According to ML-hybrid DFT (HSE06), As12Sb9Se79 glass (remark: a learned potential made the glass) has an estimated band gap excluding tail states of 1.87 eV.

At the ML-hybrid DFT (HSE06) level, (Al2O3)0.827(Ta2O5)0.096(TiO2)0.077 glass (remark: a learned potential made the glass) shows an estimated gap with tail states of 4.76 eV.

According to ML-hybrid DFT (HSE06), amorphous Sc49Si30La21 oxide (remark: a learned potential made the glass) has an estimated gap with tail states of 5.49 eV.

According to ML-hybrid DFT (HSE06), amorphous Ta66As34 oxynitride with 9% N (remark: a learned potential made the glass) has an estimated gap with tail states of 3.92 eV.

According to ML-hybrid DFT (HSE06), Ge38Si8Se54 glass (remark: a learned potential made the glass) has an estimated band gap excluding tail states of 2.04 eV.

According to ML-hybrid DFT (HSE06), amorphous Ti67Si33 oxide (remark: a learned potential made the glass) has an estimated gap with tail states of 4.16 eV.

According to ML-hybrid DFT (HSE06), Si0.66Y0.34O1.619N0.141 glass (remark: a learned potential made the glass) has an estimated gap with tail states of 5.10 eV.

At the ML-hybrid DFT (HSE06) level, (SiO2)0.895(Al2O3)0.105 glass (remark: a learned potential made the glass) shows an estimated gap with tail states of 6.12 eV.

According to ML-DFT (r2SCAN), (SiO2)0.536(MgO)0.372(Y2O3)0.093 glass (remark: a learned potential made the glass) has an estimated gap with tail states of 4.48 eV.

According to ML-hybrid DFT (HSE06), amorphous Al49Y33La12Sb6 oxide (remark: a learned potential made the glass) has an estimated gap with tail states of 5.01 eV.

According to ML-DFT (r2SCAN), (SiO2)0.678(Y2O3)0.17(TiO2)0.152 glass (remark: a learned potential made the glass) has an estimated gap with tail states of 3.41 eV.

According to ML-r2SCAN+D3, amorphous S34Sb19Se23Te24 (remark: a learned potential made the glass) has an estimated band gap excluding tail states of 1.08 eV.